Approximate values from a learned model for possibly hypothetical materials (not simulated directly).

Calculations on W(110) on ReB2(10−10) (rhenium diboride structure) with ML-r²SCAN+rVV10 (remark: this method failed a lab check) yield a reversible work per unit area to separate the interface into two free surfaces of 5.8 J m-2.
Calculations on Mg8Tc16Mo3Ru4W9 [Imm2] with ML-DFT (PBEsol) yield a bulk modulus of 240 GPa.
Calculations on amorphous Cu78Al16Sc6 oxynitride with 50% N with ML-r2SCAN meta-GGA (remark: a learned potential made the glass) yield a static relative permittivity of 15.
Calculations on triclinic Ba2Ca5O10W [P-1] with ML-r2SCAN meta-GGA yield a bulk modulus of 105 GPa.
With ML-HSE06+SOC, we obtain for a CdS1−xTex (x = 0.75)/HgxMg1−xTe (x = 0.5625) heterostructure, (110) orientation, at the in-plane lattice constant of CdTe (remark: this method failed a lab check) a conduction band discontinuity ΔEc (positive if higher in Hg0.5625Mg0.4375Te) of 0.1 eV.
With an ML model of a dielectric-dependent hybrid+SOC, we obtain for a PbZrO3/LaGaxSc1−xO3 (x = 0.25) heterostructure, (001) orientation, at the in-plane lattice constant of CaTiO3 (remark: this method failed a lab check) a conduction band discontinuity ΔEc (positive if higher in LaGa0.25Sc0.75O3) of 2.5 eV.
Calculations on tetragonal NiO4Sb2 [P42/m] (at T = 300 K) with ML-r²SCAN+U yield an isotopically pure κph of 3.0 W m⁻¹ K⁻¹.
Calculations on rhombohedral BaInLaRh [R3m] with ML-r²SCAN+rVV10 yield an estimated bandgap of 0.0 eV.
With ML-r²SCAN with HSE06 band edges, we obtain for a Zr2Ga contact on AlGaN2(0001) (remark: this method failed a lab check) a Schottky barrier height for electrons of 0.7 eV.
Calculations on hexagonal Li2Ni4O5 [P63mc] (at T = 300 K) with ML-r2SCAN meta-GGA yield an isotopically pure κph of 15 W m⁻¹ K⁻¹.
With ML-r²SCAN+rVV10, we obtain for orthorhombic AsGaHgTe [Pmm2] a bulk modulus of 54 GPa.
With ML-HSE06 hybrid DFT, we obtain for the (110) facet of cubic AgF6RhTl2 [Fm-3m] (from the bulk band edges) a valence band maximum below the vacuum level of 6.9 eV.